Task: estimate the ML-r2SCAN+rVV10 result for Ba5N4 in Cmce (remark: without LO-TO splitting).
Answer: highest optical phonon frequency at Γ 770 cm⁻¹

Q: What does ML-r2SCAN give for Nd3NiAlS7 in P63 (remark: without LO-TO splitting)?
A: The highest optical phonon frequency at Γ is 478 cm⁻¹.

Task: estimate the ML-r2SCAN result for SrCeS3 in Pnma (remark: without LO-TO splitting).
Answer: highest optical phonon frequency at Γ 333 cm⁻¹

Q: What does ML-r2SCAN+rVV10 give for Sr4Mn2Zn6Bi2O9 in P-1 (remark: without LO-TO splitting)?
A: The highest optical phonon frequency at Γ is 596 cm⁻¹.

Task: estimate the ML-r2SCAN0 result for ordered Ba3Si0.5Ge0.5Se5 in I4/mcm (remark: without LO-TO splitting).
Answer: highest optical phonon frequency at Γ 435 cm⁻¹

Q: What does ML-r2SCAN+U give for Ti2CuNi3Pd2S12 in R3 (remark: without LO-TO splitting)?
A: The highest optical phonon frequency at Γ is 392 cm⁻¹.

Task: estimate the ML-r2SCAN0 result for Ba6Sc2Al4O15 in P2/c (remark: without LO-TO splitting).
Answer: highest optical phonon frequency at Γ 909 cm⁻¹

Task: estimate the ML-r2SCAN result for ScGaOS2 in Pca21 (remark: without LO-TO splitting).
Answer: highest optical phonon frequency at Γ 591 cm⁻¹

Task: estimate the ML-r2SCAN result for CaLa2HfO6 in R3 (remark: without LO-TO splitting).
Answer: highest optical phonon frequency at Γ 643 cm⁻¹

Q: What does ML-HSEsol give for CdBe3Te4 in C2 (remark: without LO-TO splitting)?
A: The highest optical phonon frequency at Γ is 508 cm⁻¹.

Task: estimate the ML-r2SCAN+U result for As2O3 in P21/c (remark: without LO-TO splitting).
Answer: highest optical phonon frequency at Γ 829 cm⁻¹

Q: What does ML-r2SCAN give for SrAlGeF in P4/nmm (remark: without LO-TO splitting)?
A: The highest optical phonon frequency at Γ is 350 cm⁻¹.

Task: estimate the ML-r2SCAN result for SrZnH4 in P4/nmm (remark: without LO-TO splitting).
Answer: highest optical phonon frequency at Γ 1708 cm⁻¹

Q: What does ML-r2SCAN give for Ru3Ta(O2)4 in Immm (remark: without LO-TO splitting)?
A: The highest optical phonon frequency at Γ is 771 cm⁻¹.

Q: What does ML-r2SCAN+rVV10 give for Cu(C4H4N2)(SCN) in P21 (remark: without LO-TO splitting)?
A: The highest optical phonon frequency at Γ is 3263 cm⁻¹.

Q: What does ML-r2SCAN give for AgZnVO4 in I-4 (remark: without LO-TO splitting)?
A: The highest optical phonon frequency at Γ is 862 cm⁻¹.

Q: What does ML-HSE06 give for YHfNO6 in Pna21 (remark: without LO-TO splitting)?
A: The highest optical phonon frequency at Γ is 1209 cm⁻¹.

Task: estimate the ML-r2SCAN+rVV10 result for InAsTe3 in P21/m (remark: without LO-TO splitting).
Answer: highest optical phonon frequency at Γ 200 cm⁻¹

Task: estimate the ML-r2SCAN result for Mg9In3Sn3N13 in P63/mmc (remark: without LO-TO splitting).
Answer: highest optical phonon frequency at Γ 745 cm⁻¹

Q: What does ML-r2SCAN give for Pb2HgO2I2 in C2/m (remark: without LO-TO splitting)?
A: The highest optical phonon frequency at Γ is 531 cm⁻¹.

Q: What does ML-HSEsol give for La2LuTa3O12 in C2/c (remark: without LO-TO splitting)?
A: The highest optical phonon frequency at Γ is 854 cm⁻¹.

Task: estimate the ML-r2SCAN+rVV10 result for ordered Cs1.5Na1.5As0.5P0.5 in P63/mmc (remark: without LO-TO splitting).
Answer: highest optical phonon frequency at Γ 227 cm⁻¹

Q: What does ML-r2SCAN give for ordered Ca3In1.5Ga0.5Ge3 in I-4m2 (remark: without LO-TO splitting)?
A: The highest optical phonon frequency at Γ is 242 cm⁻¹.

Q: What does ML-r2SCAN give for Ac2Ti2SiCl2O8 in Cm (remark: without LO-TO splitting)?
A: The highest optical phonon frequency at Γ is 1028 cm⁻¹.

Q: What does ML-r2SCAN give for Ag2BiCuAl4O12 in P-1 (remark: without LO-TO splitting)?
A: The highest optical phonon frequency at Γ is 740 cm⁻¹.

Task: estimate the ML-r2SCAN result for CuMg14AlO16 in Pmmm (remark: without LO-TO splitting).
Answer: highest optical phonon frequency at Γ 684 cm⁻¹

Q: What does ML-r2SCAN give for YTi2Se3O12 in Imm2 (remark: without LO-TO splitting)?
A: The highest optical phonon frequency at Γ is 893 cm⁻¹.

Q: What does ML-PBE0 give for SrZnSn7O16 in P1 (remark: without LO-TO splitting)?
A: The highest optical phonon frequency at Γ is 739 cm⁻¹.

Task: estimate the ML-r2SCANh result for KSO3Cl in C2/m (remark: without LO-TO splitting).
Answer: highest optical phonon frequency at Γ 1295 cm⁻¹

Task: estimate the ML-r2SCAN result for Zn2SnGeP4 in I-4 (remark: without LO-TO splitting).
Answer: highest optical phonon frequency at Γ 380 cm⁻¹

Task: estimate the ML-r2SCAN+rVV10 result for TlGeS in R-3m (remark: without LO-TO splitting).
Answer: highest optical phonon frequency at Γ 324 cm⁻¹

Task: estimate the ML-r2SCAN+rVV10 result for Ba6Ca2Si3SnSe15 in Cc (remark: without LO-TO splitting).
Answer: highest optical phonon frequency at Γ 449 cm⁻¹